Estimates, from a fitted model

Each compound, then its ML-estimated refraction index
Ta0.7Nb0.3BO4: 2.2
K2CuH6C2O9 [P2_1/c]: 1.6
FeLi3O4: 2.3
KFeSiW2O10: 1.9
RbHFePO5: 1.8
CaMg0.99Fe0.01SiO4: 1.6
EuRb3Cl6: 1.5
SrBr2O6: 1.7
CaSm2O4: 2.0
F4Se: 1.5
Li2C2F4: 1.4
NiH4Cl2O2: 1.7
BrCl: 2.1
Rb2Te3Ir3Se16: 3.4
BaO4P2 [P4_2/mbc]: 1.7
IrRb2I6: 2.4
TlK3O3: 1.8
Zn2NiAs2O8: 1.8
CsBa3TaO6: 1.9
Na0.0437TiSr0.125La0.437Li0.3933O3: 2.3
ZnAlSiO5H: 1.7
NiLu2Te2S2O14: 1.8
Sr2Sc0.2In0.8F7: 1.5
Ba2FeS6Mo [Fm-3m]: 2.8
Na2Cl0.96I0.04O4: 1.4
Ni2H8S3B2O12: 1.6
Ba3P2Se8: 2.4
Ga3YbCa4O10: 1.8
MgLiF3: 1.4
NBr [I4/mmm]: 1.9
FeH2SrO2F3: 1.7
PtHfBa2O6: 2.3